Estimates from a network trained on simulations for known or invented materials (not first-principles results).

CuAl on AlGaSb2(001); ML-r²SCAN with HSE06 band edges (remark: this method failed a lab check); n-type SBH: 0.41 eV
F2O3Sr2Ti [P4/nmm], substitutional Co on the Ti site, in the growth that favours it most; ML-r²SCAN with HSE06 band edges (remark: further charges may be stable); midgap formation energy: 0.40 eV
AlMo3N [Pm-3m], (110) facet; ML-r2SCAN meta-GGA; specific surface energy: 2.27 J/m²
RaPbMn2O6 [P21]; ML-r2SCAN meta-GGA (remark: without LO-TO splitting); highest optical phonon frequency at Γ: 674 cm^-1
Rb2Be3S4 [Ibam], (001) surface; ML-r2SCAN meta-GGA; ionization potential (IP): 2.20 eV
ScMoO4 [C2/m]; ML-HSE06 hybrid DFT; predicted electronic band gap: 1.81 eV
lithium borocarbide [P63/mmc]; ML-r2SCAN meta-GGA; hole eff. mass: 0.47 m_e
amorphous SiO2/HfO2 with a mixed-oxide dipole layer (50% C, 50% Dy); ML-r2SCAN meta-GGA (remark: a learned potential made the glass; this method failed a lab check; the HfO2 is largely crystalline); ΔVt: -0.403 V
CaCu2O4 [I41/a]; ML-r2SCAN meta-GGA; ΔE_f: -1.47 eV/atom
Cu2S2SiTe2Zn [C2]; ML-r²SCAN+rVV10 (remark: without LO-TO splitting); highest optical phonon frequency at Γ: 456 cm^-1
K4Co9O11 [Pmn21]; ML-r²SCAN+U+rVV10; shear modulus G: 23.8 GPa
ML MoTe2 contacted by NbSe2; ML-r²SCAN+rVV10; unrelaxed interfacial cleavage energy: 0.35 J/m²